# Properties predicted by machine learning for possibly hypothetical materials (not first-principles results)

Q: What does ML-r²SCAN give for a neutral N vacancy in ZnN in P-6m2 (N-rich)?
A: The defect formation enthalpy ΔH_f is -0.12 eV.

Q: What does ML-r²SCAN give for Na3O4V in Pnma, orthorhombic?
A: The ε_elec from r2SCAN is 2.63.

Q: What does ML-r2SCAN+rVV10 with HSE06 band edges give for a TaN(10-11) [P-62m] contact to Ga2Te5(101) [I4/m] (remark: this method failed a lab check)?
A: The n-type Schottky barrier is 0.56 eV.

Task: estimate the ML-r²SCAN result for ZnSiPON3 in C2.
Answer: formation enthalpy -1.17 eV per atom

Q: What does ML-HSE06 give for I on O's site in MgSeO4 in Cmcm (remark: further charges may be stable)?
A: The ε(−/0) − E_v is 3.49 eV.

Task: estimate the ML-r2SCAN+rVV10 result for the (1 0 0) surface of Ba3Ga3Si2Te17Tl3 in P4/mbm, tetragonal.
Answer: E_surf 0.34 J/m2

Task: estimate the ML-r2SCAN+rVV10 with HSE06 band edges result for single-layer PdSe2/TaN(100) (remark: this method failed a lab check).
Answer: n-type Schottky barrier 0.98 eV

Q: What does ML-r²SCAN give for Ca3Lu4O9 in R3, rhombohedral (evaluated at temperature T = 300 K)?
A: The lattice thermal conductivity κ_l in the absence of isotopic disorder is 3.5 W/mK.